Approximate values from a learned model for materials that may not exist (not simulated directly):

[ML-r2SCAN meta-GGA] ZrZn3Ni3Ru [Pm-3m, no. 221], (211) face: E_vac − EF = 4.16 eV
[ML-r2SCAN meta-GGA] MgAg2 [P1, no. 1]: shear modulus G = 25.9 GPa
[ML-HSE06 + spin-orbit coupling] In0.1875Ga0.8125P0.5Sb0.5/In0.125Ga0.875As on GaAs(001) (remark: this method failed a lab check): conduction band discontinuity ΔEc (positive if higher in In0.125Ga0.875As) = -0.41 eV
[ML-r2SCAN+rVV10] 1L MoSSe (Se side down) supported on RhTe2: unrelaxed work of adhesion = 0.32 J m-2
[ML-r2SCANh] zinc antimonate [P-31m, no. 162] (remark: without LO-TO splitting): top zone-centre optical mode = 697 cm-1
[ML-r2SCAN+U] Sr5La2Ta2Mn2WO18 [C2/m, no. 12]: predicted band-gap energy = 1.95 eV
[ML-r2SCAN meta-GGA] FeGaB [Cmmm], (010) surface: E_vac − EF = 4.32 eV
[ML-r2SCAN with HSE06 band edges] laurionite-type barium hydroxychloride, Cl on the O site, defect formation energy minimized over growth conditions (remark: further charges may be stable): formation energy with the Fermi level at midgap = 2.20 eV